Calculated results with some random noise added

Q: What does approximate HSE06 give for Cd at a Ga site next to In substituting for Ga in wurtzite GaN [P63mc]?
A: The binding energy (Fermi level at the conduction band's bottom) is 0.01 eV.

Q: What does approximate HSE06 give for N substituting for O immediately neighbouring N substituting for O in θ-Al2O3?
A: The binding energy of the pair in charge state 0 is 1.61 eV.

Task: estimate the approximate HSE06 result for the Hf_Zr-N_O complex in monoclinic ZrO2.
Answer: pair binding energy at total charge -1 0.1 eV

Q: What does approximate HSE06 give for one N atom in place of a host O atom and W occupying one In site side by side in InGaZnO4 [P2/m] (an ordered alloy) (remark: W_In(+3) may not be converged)?
A: The binding energy evaluated at mid-gap is 1.51 eV.

Task: estimate the approximate HSE06 result for the O vacancy directly beside C at a site normally held by O in HfO2 [Pca21].
Answer: binding energy of the pair in charge state -2 0.23 eV

Q: What does approximate HSE06 give for F on O's site next to interstitial O in HfZrO4 [Pc] (an ordered alloy) (remark: the host may rearrange around F_O–O_i(0))?
A: The charge-neutral pair binding energy is 2.55 eV.

Q: What does approximate HSE06 give for a S_O substitution next to a K interstitial in α-quartz SiO2 (remark: the host may rearrange around S_O–K_i(-1); the host may rearrange around K_i(-1))?
A: The binding energy (Fermi level at the conduction band's bottom) is 0.76 eV.

Q: What does approximate HSE06 give for a complex of Al on the Si site and an As_Si substitution in silicon?
A: The binding energy (positive if they attract) (between neutral defects) is 2.25 eV.

Task: estimate the approximate HSE06 result for a single N interstitial in the first coordination shell of Y at a site normally held by Al in wurtzite AlN.
Answer: energy gain upon Y_Al(0) + N_i(+2) → Y_Al–N_i(+2) -0.2 eV

Task: estimate the approximate HSE06 result for La on Ca's site next to interstitial F in CaF2 [Fm-3m] (remark: the host may rearrange around F_i(+1)).
Answer: binding energy (positive if they attract) (Fermi level at the host's own trapped hole's level) -0.51 eV

Task: estimate the approximate HSE06 result for the P_Ge-V_O pair in α-quartz GeO2 [P3121] (remark: P_Ge–v_O(0) is lower with its parts further apart).
Answer: binding energy (positive if they attract) (between neutral defects) 0.3 eV

Q: What does approximate HSE06 give for a complex of Mg on the B site and a Mg atom occupying a B site in BN [F-43m]?
A: The binding energy (positive if they attract) (Mg_B(-1) + Mg_B(0) → Mg_B–Mg_B(-1)) is 0.41 eV.

Q: What does approximate HSE06 give for a nearest-neighbor pair of a C atom at an interstitial site and P at a Si site in 4H-SiC [P63mc]?
A: The pair binding energy (P_Si(+1) + C_i(-1) → P_Si–C_i(0)) is 1.23 eV.

Q: What does approximate HSE06 give for N on O's site next to interstitial F in bixbyite In2O3 (remark: N_O–F_i can rearrange into a lower defect; F_i can rearrange into a lower defect)?
A: The binding energy at E_F = the conduction band's bottom is -0.4 eV.

Task: estimate the approximate HSE06 result for gallium at an arsenic site paired with a lithium atom at an interstitial site in zinc-blende GaAs [F-43m].
Answer: binding energy (positive if they attract) (between neutral defects) 1.73 eV

Q: What does approximate HSE06 give for the Na-on-Zn substitution with the Cu_Zn substitutional defect as its nearest neighbour in wurtzite ZnO (remark: a level of Na_Zn may be missing)?
A: The binding energy evaluated at the valence band's top is 0.83 eV.

Q: What does approximate HSE06 give for the nearest-neighbour pair of an empty O lattice site and the V_O defect in orthorhombic Si2N2O?
A: The charge-conserving binding energy for v_O(-1) + v_O(-1) → v_O–v_O(-2) is 1.16 eV.